La0.5Bi0.5Ga0.5Y0.5O3/Ba0.5Pb0.5Ge0.25Ti0.75S3 on a (001) PbHfO3 substrate was studied in an ML model of a dielectric-dependent hybrid+SOC (remark: this method failed a lab check), where its valence-band offset (La0.5Bi0.5Ga0.5Y0.5O3 minus Ba0.5Pb0.5Ge0.25Ti0.75S3) equals 0.12 eV.
PbHfxGe1−xO3 (x = 0.25)/KxNa1−xSbO3 (x = 0.5) on a (001) PbZrO3 substrate was studied in an ML model of a dielectric-dependent hybrid+SOC (remark: this method failed a lab check), where its valence-band offset (PbHf0.25Ge0.75O3 minus K0.5Na0.5SbO3) equals 0.99 eV.
Within an ML model of a dielectric-dependent hybrid+SOC, β-(AlxGa1−x)2O3 (x = 0.125)/β-Ga2O3 on a (010) β-Al0.25In0.25Ga1.5O3 substrate (remark: this method failed a lab check) is found to have a valence-band offset (β-Al0.25Ga1.75O3 minus β-Ga2O3) of 0.03 eV.
NaSbO3/Ba0.5Ca0.5SnO3 on NaTa0.25Sb0.75O3(001) was studied in an ML model of a dielectric-dependent hybrid+SOC (remark: this method failed a lab check), where its valence-band offset (NaSbO3 minus Ba0.5Ca0.5SnO3) equals -0.34 eV.
Within an ML model of a dielectric-dependent hybrid+SOC, β-(InxGa1−x)2O3 (x = 0.125)/β-Al1.25In0.5Ga0.25O3 on a (001) β-Al1.25In0.25Ga0.5O3 substrate (remark: this method failed a lab check) is found to have a valence-band offset (β-In0.25Ga1.75O3 minus β-Al1.25In0.5Ga0.25O3) of 0.10 eV.
SrGeO3/PbTiO3 on a (001) SrTiO3 substrate was studied in an ML model of a dielectric-dependent hybrid+SOC (remark: this method failed a lab check), where its valence-band offset (SrGeO3 minus PbTiO3) equals -1.10 eV.
Within an ML model of a dielectric-dependent hybrid+SOC, PbHfO3/CaHfO3 on KNbO3(001) (remark: this method failed a lab check) is found to have a valence-band offset (PbHfO3 minus CaHfO3) of 1.07 eV.
PbHfxTi1−xO3 (x = 0.75)/SrSnO3 on a (001) La0.5Y0.5Al0.5Sc0.5O3 substrate was studied in an ML model of a dielectric-dependent hybrid+SOC (remark: this method failed a lab check), where its valence-band offset (PbHf0.75Ti0.25O3 minus SrSnO3) equals 1.71 eV.